Approximate values from a learned model (not simulated directly).

We ran ML-HSE06 with spin-orbit coupling on SbSiSe3 (space group #12) and found that its estimated bandgap is 0.81 eV.
When Sr2Sn(HSeO3)2(SeO3)2 (space group #2) is calculated with ML-DFT (r2SCAN) (remark: without LO-TO splitting), the highest Γ-point phonon frequency is 3128 cm⁻¹.